Properties predicted by machine learning for possibly hypothetical materials (not calculations).

ML-r²SCAN run on Cs2Cd(CO3)2 (space group R-3m) finished: electronic dielectric constant = 2.77
ML-r²SCAN run on Mn5Cd2Hg3Te5Se5 (space group Pna21) finished: estimated band gap = 0.96 eV
ML-r²SCAN run on amorphous Sb44Si5Y27Sn24 (remark: a learned potential made the glass) finished: ε(0) = 25.4
ML-r2SCAN+rVV10 run on Ba4AsPO (space group Cmcm) finished: estimated band gap = 0.88 eV
ML-r2SCAN+U run on Rh2FeAlBi2(PO4)6(10-14) surface (space group R3) finished: specific surface energy = 0.85 J/m2
ML-r2SCAN+rVV10 run on ordered Sn0.2Ge0.8Te (space group Immm) finished: B0 = 51.4 GPa
ML-r2SCAN+rVV10 with HSE06 band edges run on ordered W0.875Mo0.125S2 (space group P-6m2), antisite Mo on the W sublattice (Mo_W), at the allowed chemical potentials that minimize its formation energy (remark: further charges may be stable) finished: defect formation energy at mid-gap = -0.10 eV
ML-r2SCAN+rVV10 with HSE06 band edges run on AgCuZnSiTe4 (space group I-4), O substituting for Te (O_Te), at the allowed chemical potentials that minimize its formation energy (remark: further charges may be stable) finished: defect formation energy at mid-gap = 2.57 eV
ML-r2SCAN+rVV10 run on two-layer BaSb2F12 slab (remark: this method failed a lab check) finished: work of adhesion = 0.284 J/m2
ML-r²SCAN run on K2H2Se (space group C2/c) (remark: without LO-TO splitting) finished: ω_max(Γ) = 2299 1/cm
ML-r2SCAN+rVV10 run on Sc3Rh4Al(101) surface (space group P4/mmm) finished: specific surface energy = 2.34 J/m2
ML-r²SCAN run on Zr5Si3 on AlN(0001) finished: interfacial energy = 2.13 J/m2
ML-r2SCAN with HSE06 band edges run on BaAcO(BO3) (space group Ccc2), antisite B on the Ac sublattice (B_Ac), at the allowed chemical potentials that minimize its formation energy (remark: further charges may be stable) finished: defect formation energy at mid-gap = 2.76 eV
ML-r²SCAN run on SrPt3Cu2 (space group P6/mmm), neutral Cu-site vacancy (V_Cu), in the copper-rich limit finished: energy of formation = 0.96 eV
ML-r2SCAN with HSE06 band edges run on V3Pd contact to ZnTe (110) (remark: this method failed a lab check) finished: electron Schottky barrier = 1.00 eV
ML-r2SCAN+rVV10 with HSE06 band edges run on rutile-type RuO2 (110) on an orthorhombic SnWO4 (010) substrate (remark: this method failed a lab check) finished: electron Schottky barrier = 0.77 eV
ML-HSE06 run on BaGa2GeTe5 (space group Ima2) finished: estimated band gap = 1.13 eV
ML-r2SCAN+rVV10 with HSE06 band edges run on Ba3Al3As5 (space group R-3c), Tm on Ba's site, in the growth that favours it most (remark: further charges may be stable) finished: defect formation energy at mid-gap = 1.33 eV
ML-r²SCAN run on amorphous SiO2/HfO2 with an oxide layer of Ga (remark: a learned potential made the glass; this method failed a lab check; the HfO2 is largely crystalline) finished: shift in threshold voltage = 0.134 V
ML-r2SCAN+rVV10 run on AuPt3Zn2(100) surface (space group Cmmm) finished: work function = 5.06 eV
ML-r2SCAN with HSE06 band edges run on V2B3 contact to c-BN (110) (remark: this method failed a lab check) finished: electron Schottky barrier = 3.11 eV
ML-HSE06+SOC run on InAs0.875Sb0.125/ZnSe0.125Te0.875 heterojunction (substrate: In0.4375Ga0.5625Sb(001)) (remark: this method failed a lab check) finished: conduction band offset Ec(second layer) − Ec(first layer) = 1.33 eV
ML-r²SCAN run on Al3HfN4 (space group Cmmm) finished: B0 = 254 GPa
ML-r2SCAN+rVV10 run on C4H6HgN8S2 (space group P21/c) finished: CBM effective mass = 3.0 m_e